# Values estimated by a neural network for real and hypothetical materials (not first-principles results)

compound	functional	remark	work of separation (WoS) [J/m²]
V(110) on AlN(11−20) (wurtzite structure)	ML-r2SCAN+rVV10	this method failed a lab check	3.0
Mg(0001) on CaCO3(10−14) (calcite structure)	ML-r2SCAN+rVV10	this method failed a lab check	0.4
Ru(0001)/molybdenum disilicide-structured WSi2(101) interface	ML-r2SCAN+rVV10	this method failed a lab check	4.7
AgMg(110)/rhombohedral trifluoride-structured AlF3(01−12) interface	ML-r2SCAN+rVV10	this method failed a lab check	0.7
Al(001)/anti-anatase-structured Mo2N(001) interface	ML-r2SCAN+rVV10	this method failed a lab check	2.9
Rh(111)/B-type pentoxide-structured Ta2O5(100) interface	ML-r2SCAN+rVV10	this method failed a lab check	1.3
TiN(001)/calcium hexaboride-structured YB6(111) interface	ML-r2SCAN+rVV10	this method failed a lab check	1.3
V(110)/thortveitite-structured Y2Si2O7(111) interface	ML-r2SCAN+rVV10	this method failed a lab check	1.9
Y(0001) on ZrO2(111) (baddeleyite structure)	ML-r2SCAN+rVV10	this method failed a lab check	2.1
W(110) on Ni2Si(210) (Co2Si structure)	ML-r2SCAN+rVV10	this method failed a lab check	4.8
Ag(001)/monazite-structured LaPO4(010) interface	ML-r2SCAN+rVV10	this method failed a lab check	0.5
CuZn(110)/WC-terminated ζ-Fe2N-structured W2C(110) interface	ML-r2SCAN+rVV10	this method failed a lab check	3.3
Sb(0001) on TiC(001) (rock salt structure)	ML-r2SCAN+rVV10	this method failed a lab check	0.6
Cu(001) on TiO2-ended BaTiO3(001) (cubic perovskite structure)	ML-r2SCAN+rVV10	this method failed a lab check	1.4
Os(0001)/sinoite-structured Si2N2O(110) interface	ML-r2SCAN+rVV10	this method failed a lab check	2.1
Al(111) on SiO2(111) (α-cristobalite structure)	ML-r2SCAN+rVV10	this method failed a lab check	0.6
Au(111)/Hf-terminated orthorhombic perovskite-structured SrHfO3(101) interface	ML-r2SCAN+rVV10	this method failed a lab check	1.0
Al(001)/Mo-terminated A15-structured Mo3Si(001) interface	ML-r2SCAN+rVV10	this method failed a lab check	3.4
CuPd(110) on Mg-ended KMgF3(001) (cubic perovskite structure)	ML-r2SCAN+rVV10	this method failed a lab check	0.6
Ta(110) on VSi2(0001) (C40 structure)	ML-r2SCAN+rVV10	this method failed a lab check	4.9
Pt(001) on TiAl-ended Ti3AlN(001) (antiperovskite structure)	ML-r2SCAN+rVV10	this method failed a lab check	5.4
Ag(001) on CoSi(001) (FeSi structure)	ML-r2SCAN+rVV10	this method failed a lab check	2.2
Zn(0001)/MnP-structured NiGe(210) interface	ML-r2SCAN+rVV10	this method failed a lab check	1.7
Rh(111)/C(110) (diamond type) interface	ML-r2SCAN+rVV10	this method failed a lab check	5.1
Mo(110)/Al-terminated 211 MAX-structured Nb2AlC(0001) interface	ML-r2SCAN+rVV10	this method failed a lab check	4.5
Pd(111)/Hf-terminated aluminium diboride-structured HfB2(0001) interface	ML-r2SCAN+rVV10	this method failed a lab check	5.7
Al(111)/Fe2P-structured Pd2Si(11−21) interface	ML-r2SCAN+rVV10	this method failed a lab check	2.6
Cu(001)/scheelite-structured BaWO4(101) interface	ML-r2SCAN+rVV10	this method failed a lab check	0.5
Al(111)/rhombohedral trifluoride-structured AlF3(11−20) interface	ML-r2SCAN+rVV10	this method failed a lab check	0.2
Li(110)/Al2O3(100) (β-gallia type) interface	ML-r2SCAN+rVV10	this method failed a lab check	0.5
Rh(111) on ZrO2(210) (polar orthorhombic hafnia structure)	ML-r2SCAN+rVV10	this method failed a lab check	1.5
RuAl(110)/ilmenite-structured MgTiO3(0001) interface	ML-r2SCAN+rVV10	this method failed a lab check	0.9